Estimates from a network trained on simulations

As1 Ir1 Mo1 O10 Sb1 (P-1)
functional: ML-GW (G₀W₀@r2SCAN)
estimated smallest direct gap: 1.39 eV

Ba3Cu2N7 (P-1)
functional: ML-r2SCAN+U
estimated smallest direct gap: 0.43 eV

Ca1 Cl8 Ra1 Sr2 (Pmmm)
functional: ML-r2SCAN+rVV10
estimated smallest direct gap: 5.63 eV

O5 V2 (I41/amd)
functional: ML-r2SCAN meta-GGA
estimated smallest direct gap: 1.78 eV

Co1 In1 Se3 (P21/m)
functional: ML-r2SCAN+rVV10
estimated smallest direct gap: 0.63 eV

C7 Fe2 O7 S2 (Pnma)
functional: ML-r2SCAN+rVV10
estimated smallest direct gap: 2.06 eV

Fe1 O12 Si5 (P2)
functional: ML-r2SCAN+U
estimated smallest direct gap: 0.88 eV

Nd3 O8 Sb2 Ti3 (P21/m)
functional: ML-r2SCAN+U
remark: 4f levels left out
estimated smallest direct gap: 0.61 eV